Machine-learned estimates follow: all values approximate what the named method would give, and none is a calculation or measurement. Some random noise has been added.

Next is the defect in germanium made by adding an extra Ag atom between lattice sites to a vacant site bordered by three S in substitutional positions (remark: all defects neutral), where ML-predicted HSE06 puts the stepwise interstitial binding energy at 2.1 eV.
In ML-predicted HSE06, the neutral-pair binding energy associated with an interstitial Mn atom and interstitial Ag on neighbouring sites in SiGe, ordered as zinc blende (the real alloy is random) is 0.4 eV.
The ML-predicted HSE06 pair binding energy (neutral charge states, negative if unbound) for Au occupying one Si site in the first coordination shell of an interstitial Cu atom in silicon is 1.0 eV.
For reference, the ML-predicted HSE06 total complex binding energy (summed formation energies of the neutral constituents minus that of the neutral cluster) for the Te3AsV complex in silicon is 10.02 eV.
For a system consisting of one Zr atom in an interstitial position attached to the vacancy-centred NV cluster in Si, the ML-predicted HSE06 sequential binding energy (energy with which the preformed neutral cluster holds one further neutral interstitial) is about 4.1 eV.
Checked the ML-predicted HSE06 incremental binding energy (separate cluster and interstitial minus the combined complex, all neutral) for a monovacancy with two Te substituted in its first shell in germanium with a single Nb interstitial attached and got about 2.29 eV.
Here the neutral complex binding energy for Mn at an interstitial site in the first coordination shell of Li on the Si sublattice in silicon is given by ML-predicted HSE06 as 2.5 eV.
